At the ML-r2SCAN level, Pt₃W on an a-Al₂O₃ substrate, with 2 O/nm² at the interface (remark: a learned potential made the glass) shows a unrelaxed work of separation of 1.98 J/m².
At the ML-r2SCAN level, Ru3Nb on amorphous ZrO2 (remark: a learned potential made the glass) shows a unrelaxed work of separation of 2.59 J/m².